- Tl₄PbF₆ (R-3c): ML-r²SCAN shifted to the HSE06 gap V-number 19.6
- Cs₄MgTiVBr₁₂ (C2): ML-r²SCAN+U+rVV10 shifted to the HSE06 gap V-number 13.2
- Rb₂SeBr₄Cl₂ (I4/mmm): ML-r²SCAN+rVV10 shifted to the HSE06 gap V-number 5.56
- Sn2BNSe2 (P21): ML-r²SCAN+rVV10 shifted to the HSE06 gap V-number 6.6
- Ba₃Dy₂Ag₂O₅Te₂ (I4/mmm): ML-r²SCAN+rVV10 shifted to the HSE06 gap V-number 12.0
- C6H12F6P2OSi (P21): ML-r²SCAN+rVV10 shifted to the HSE06 gap V-number 54.3
- Cd2Ga4Bi3Br3O11 (P4/nmm): ML-r²SCAN+rVV10 shifted to the HSE06 gap V-number 21.2
- AsCoF₆ (C2): ML-r²SCAN+U shifted to the HSE06 gap V-number 55.6
- α-bismuth niobate: ML-r²SCAN shifted to the HSE06 gap V-number 22.7
- Sr₂O(SO₄) (Pm-3m): ML-r²SCAN shifted to the HSE06 gap V-number 52.7
- CaCeInCl₆ (P-31c): ML-r²SCAN+U shifted to the HSE06 gap V-number 43.4
- thulium disilicate (Fd-3m): ML-r²SCAN shifted to the HSE06 gap V-number 69